Properties predicted by machine learning.

* YH₂(111)/ZnSnSb₂(100) junction: ML-r2SCAN+rVV10 shortest distance across 2.73 Å
* Ti₃AlC₂(0001)/Zn₂SiO₄(213̄1) junction: ML-r2SCAN+rVV10 shortest distance across 2.01 Å
* Te(101̄0)/ScAlCO(112̄0) junction: ML-r2SCAN+rVV10 shortest distance across 2.16 Å
* Cu(100)/SnF₃(100) junction, lattice match 2: ML-r2SCAN+rVV10 shortest distance across 2.08 Å
* ZnCr₂O₄(111)/CaPdF₆(011̄2) junction: ML-r2SCAN+rVV10 shortest distance across 1.84 Å
* YCo₅(0001)/TiSi(210) junction, lattice match 2: ML-r2SCAN+rVV10 shortest distance across 2.24 Å
* ZrGe(110)/AlInP₂(100) [zincblende (110)] junction, lattice match 2: ML-r2SCAN+rVV10 shortest distance across 2.43 Å
* SrHfO₃(010)/InPS₄(100) junction: ML-r2SCAN+rVV10 shortest distance across 2.78 Å
* TiO₂(100) [P4₂/mnm]/CrSi₂(101̄0) junction: ML-r2SCAN+rVV10 shortest distance across 1.71 Å
* HfRu(110)/W₂C(010) junction: ML-r2SCAN+rVV10 shortest distance across 2.16 Å
* CeO₂(111)/AgGaSe₂(101) junction: ML-r2SCAN+rVV10 shortest distance across 1.85 Å
* P63/mmc Os(0001) on Immm Na2PtO2(001): ML-r2SCAN+rVV10 shortest distance across 2.96 Å